Learned estimates of DFT results for possibly hypothetical materials

Within ML-HSE, the (0001) surface of Ba6PtMn2O12Cl2 (P-3m1) (from the bulk band edges) is found to have an ionization energy of 5.51 eV.

Within ML-r²SCAN, hafnium aluminum oxynitride glass (Hf$_{0.96}$Al$_{0.04}$O$_{0.909}$N$_{0.714}$) (remark: a learned potential made the glass) is found to have a static dielectric constant of 24.0.

Within ML-HSE, the (20-1) surface of Sr2TeS (Cm) (from the bulk band edges) is found to have an ionization energy of 4.84 eV.

Within ML-r2SCAN+rVV10, Se$_{0.48}$Si$_{0.35}$Ge$_{0.17}$ glass (remark: a learned potential made the glass) is found to have a formation energy of -0.19 eV/atom.

Ta2C on β-Ga2O3(100) was studied in ML-r2SCAN with HSE06 band edges (remark: this method failed a lab check), where its electron barrier equals 0.23 eV.

Within an ML model of the study of adsorption in HSE06 (starting from r2SCAN's structures), the Pd$_5$BiTe (001) surface (P4/mmm) is found to have an adsorption energy of OH by HSE06 of 1.09 eV.

The (010) surface of BiTi8O7 (Cmmm) was studied in ML-r²SCAN, where its work function equals 3.36 eV.

Within ML-r²SCAN, NiIr$_6$Ge$_{14}$ (P2$_1$/c) is found to have an estimated band gap of 0.00 eV.

Within ML-r2SCAN with hybrid band edges, 1L-MoS$_2$ covered by a-Zr$_2$Ta$_2$O$_9$ (remark: a learned potential made the glass; this method failed a lab check) is found to have an electron barrier of 1.42 eV.

Within ML-r²SCAN, the Tl$_3$Si$_{26}$ (01$\bar{1}$3) surface (P3m1) is found to have a work function of 4.51 eV.

Within ML-r²SCAN, a dilute Pt impurity in Mn (I$\bar{4}$3m) is found to have a heat of solution from its element of -1.38 eV.

the Ca$_2$CoRh$_2$ (114) surface (Immm) was studied in ML-r²SCAN, where its work function equals 3.16 eV.

the Cu (001)/Hf-ended SrHfO$_3$ (101) interface was studied in ML-r2SCAN+rVV10 with HSE06 band edges, where its electron barrier equals 2.47 eV.

ZnAl$_2$As$_2$Te (Cmc2$_1$) was studied in ML-r2SCAN+rVV10, where its shear modulus equals 35.6 GPa.

Within ML-r2SCAN+rVV10, BeGa$_2$Te$_2$W$_2$S$_4$ (P2$_1$) (temperature: 300) is found to have a mean lattice thermal conductivity with one isotope of each element at 300 K by the Boltzmann equation in r2SCAN of 13.6 W/(m K).

Within ML-r2SCAN+rVV10 with HSE06 band edges, Al (111) (Fm$\bar{3}$m) on a KF (100) (Fm$\bar{3}$m) substrate (remark: this method failed a lab check) is found to have an electron barrier of 2.16 eV.

Within ML-r2SCAN+rVV10, a bilayer of ScCl$_3$ (remark: this method failed a lab check) is found to have a work of separation of 0.162 J/m².

the MoSi$_2$ (110)–1L-Bi$_2$Te$_3$ interface was studied in ML-r2SCAN+rVV10 with HSE06 band edges (remark: this method failed a lab check), where its electron barrier equals -0.73 eV.

Within ML-r2SCAN with HSE06 band edges, Li on Zn's site in BiZn2SbO6 (R3) (remark: further charges may be stable) is found to have a transition level above valence band (+1/0) of 0.38 eV.

Within ML-r2SCAN with HSE06's shift, amorphous Ti62Al26La12 oxide (remark: a learned potential made the glass; this method failed a lab check) is found to have an estimated Tauc gap of 4.21 eV.

Within ML-HSE, InGa$_2$Se$_4$ (P$\bar{4}$2m) is found to have an estimated band gap of 0.00 eV.

Within ML-r2SCAN+rVV10, Ge$_{0.5}$Y$_{0.32}$Ta$_{0.18}$O$_{1.93}$ glass (remark: a learned potential made the glass) is found to have a Young's modulus of 86 GPa.

the Ba$_2$Bi$_2$O$_5$ (100) (P2$_1$/c)/TiO$_2$ (100) (P4$_2$/mnm) interface was studied in ML-r2SCAN+rVV10 with HSE06 band edges, where its valence offset (film less substrate) equals 0.90 eV.

PtGe (101) (Pnma) on a SrS (100) (Fm$\bar{3}$m) substrate was studied in ML-r2SCAN+rVV10 with HSE06 band edges (remark: this method failed a lab check), where its electron barrier equals 1.38 eV.

Na$_4$HgSb$_2$ (R$\bar{3}$m) was studied in ML-HSE, where its estimated band gap equals 1.15 eV.

Within ML-r2SCAN+rVV10, Cu$_2$CdSiTe$_4$ (001) (I$\bar{4}$2m) covered by CaSnO$_3$ (001) (Pnma) (remark: this method failed a lab check) is found to have a work of separation of 0.66 J/m².

Na$_2$CuSbS$_4$ (I$\bar{4}$2m) was studied in ML-r²SCAN, where its bulk modulus equals 33.0 GPa.

the Fr$_3$Mn$_2$InP$_{14}$S (001) surface (P$\bar{4}$m2) (from the bulk band edges) was studied in ML-HSE, where its ionization energy equals 3.10 eV.

Within ML-r2SCAN with HSE06 band edges, V$_\text{Ga}$ in ZnGa$_2$Se$_4$ (I$\bar{4}$) (at the defect's most favorable μ limit) (remark: further charges may be stable) is found to have a formation energy with Fermi level in mid gap of 2.11 eV.

Ba2ZnAs2 (Ibam) was studied in ML-r2SCAN and r2SCAN+rVV10, where its static permittivity equals 20.0.

monolayer WSi2N4 on NiSi2(111) was studied in ML-r2SCAN+rVV10 with HSE06 band edges (remark: this method failed a lab check), where its electron barrier equals 1.47 eV.

Within ML-r2SCAN+rVV10, NiB (010) (Cmcm) covered by LaRu$_2$ (110) (Fd$\bar{3}$m) (remark: this method failed a lab check) is found to have a work of separation of 3.45 J/m².